Rough figures, taken from calculations and perturbed at random

## 2H-molybdenum(IV) sulfide (P6_3/mmc), chlorine–niobium defect pair (Cl_{S}–Nb_{Mo})
approximate HSE06 results
E_bind (positive means attraction) for E_F = E_v + E_g/2: 0.66 eV

## HfSiO4 (I41/amd), Ti on Hf's site next to a vacancy of Hf
approximate HSE06 results
charge-state transition level (0/2−) under the CBM: 4.99 eV

## hexagonal gallium(III) nitride, carbon–scandium defect pair (C_{Ga}–Sc_{Ga})
approximate HSE06 results
E_bind (positive means attraction) for neutral defects: 0.26 eV

## ordered zinc blende SiGe (F-43m), migration of the platinum interstitial, charge state 0
approximate r2SCAN results
energy barrier for three-dimensional migration: 0.48 eV

## alpha-quartz silicon dioxide, carbon–sulfur defect pair (C_{O}–S_{O})
approximate HSE06 results
remark: the host may rearrange around C_O–S_O(+2)
E_bind (positive means attraction) for C_{O} (q = +2) + S_{O} (q = 0) -> (C_{O}–S_{O}) (q = +2): 1.81 eV

## zircon-type ZrSiO4, lanthanum–phosphorus defect pair (La_{Zr}–P_{Si})
approximate HSE06 results
E_bind (positive means attraction) for La_{Zr} (q = -1) + P_{Si} (q = -1) -> (La_{Zr}–P_{Si}) (q = -2): -0.61 eV

## orthorhombic disilicon dinitride oxide (Cmc2_1), migration of the lanthanum interstitial, charge state +3
approximate HSE06 results
E_m along [0 0 1]: 1.42 eV

## diamond cubic elemental silicon (Fd-3m), nitrogen–nitrogen defect pair (N_{i}–N_{i})
approximate HSE06 results
E_bind (positive means attraction) for neutral defects: 4.1 eV

## indium gallium zinc oxide (P2/m), aluminum–hafnium defect pair (Al_{Zn}–Hf_{In}), long-range-ordered alloy
approximate HSE06 results
E_bind (positive means attraction) for neutral defects: -0.05 eV

## YF3 (Pnma), As migration by the interstitial mechanism, orthorhombic, charge -1
approximate r2SCAN results
energy barrier for three-dimensional migration: 1.24 eV

## cuprite (dicopper oxide), zinc–zinc defect pair (Zn_{Cu}–Zn_{Cu})
approximate HSE06 results
remark: the host may rearrange around Zn_Cu–Zn_Cu(-1)
charge-state transition level (0/−) referenced to the VBM: 1.71 eV

## zinc blende gallium(III) antimonide (F-43m), gallium–zinc defect pair (Ga_{Sb}–Zn_{Ga})
approximate HSE06 results
E_bind (positive means attraction) for E_F = E_v + E_g/2: 0.24 eV

## theta-aluminium oxide (C2/m), hafnium–vacancy defect pair (Hf_{Al}–v_{Al})
approximate HSE06 results
remark: v_Al(-3) may not be converged
E_bind (positive means attraction) for Hf_{Al} (q = +1) + v_{Al} (q = -3) -> (Hf_{Al}–v_{Al}) (q = -2): 1.67 eV

## zinc-blende InP (F-43m), Si on In's site next to Si on In's site
approximate HSE06 results
E_bind (positive means attraction) for neutral defects: 0.05 eV

## β-trisilicon tetranitride (P6_3/m), migration of the chromium interstitial, charge state +2, unpaired electrons: 4
approximate r2SCAN results
E_m along [0 0 1]: 0.12 eV

## HfZrO4 (Pc), Sr on Hf's site next to W on Hf's site, an ordered alloy
approximate HSE06 results
remark: the host may rearrange around Sr_Hf–W_Hf(+2)
E_bind (positive means attraction) for Sr_{Hf} (q = 0) + W_{Hf} (q = +2) -> (Sr_{Hf}–W_{Hf}) (q = +2): -0.02 eV

## tungstenite (tungsten disulphide) (P6_3/mmc), niobium–vacancy defect pair (Nb_{W}–v_{S})
approximate HSE06 results
E_bind (positive means attraction) for neutral defects: 0.43 eV

## Sc2O3 (Ia-3), Zn migration by the vacancy mechanism, bixbyite, on Sc's site, paired with a vacancy of Sc, charge -4
approximate HSE06 results
remark: The guest and the vacancy have formal charges of one sign, so they may repel, and be kept together only by the definition
energy barrier for three-dimensional migration: 2.33 eV

## wurtzite aluminium nitride (P6_3mc), beryllium–vacancy defect pair (Be_{Al}–v_{N})
approximate HSE06 results
E_bind (positive means attraction) for Be_{Al} (q = 0) + v_{N} (q = +1) -> (Be_{Al}–v_{N}) (q = +1): 2.18 eV

## cubic indium sesquioxide, zinc–vacancy defect pair (Zn_{In}–v_{In})
approximate HSE06 results
remark: the host may rearrange around Zn_In–v_In(+1); the host may rearrange around v_In(+1)
E_bind (positive means attraction) for Zn_{In} (q = 0) + v_{In} (q = +1) -> (Zn_{In}–v_{In}) (q = +1): 1.45 eV

## wurtzite beryllia (P6_3mc), migration of the hydrogen interstitial, charge state +1
approximate HSE06 results
barrier to migration along the (0 0 1) plane: 0.24 eV

## diamond (carbon), vacancy–hydrogen defect pair (v_{C}–H_{i})
approximate HSE06 results
charge-state transition level (+/0) referenced to the VBM: 0.77 eV

## β-Ga2O3 (C2/m), Li on Ga's site next to Zn on Ga's site
approximate HSE06 results
E_bind (positive means attraction) for Li_{Ga} (q = -2) + Zn_{Ga} (q = -1) -> (Li_{Ga}–Zn_{Ga}) (q = -3): -0.98 eV

## cubic boron monoarsenide, beryllium–vacancy defect pair (Be_{B}–v_{As})
approximate HSE06 results
remark: Be_B–v_As(-1) can rearrange into a lower defect; Be_B–v_As can rearrange into a lower defect
charge-state transition level (0/−) referenced to the VBM: 1.14 eV